RhCuGa2 (Fm-3m), (210) surface; ML-r2SCAN meta-GGA; workfunction 4.58 eV
Zr3Sb2N2 (R-3m), (10-17) surface; ML-r2SCAN meta-GGA; workfunction 4.07 eV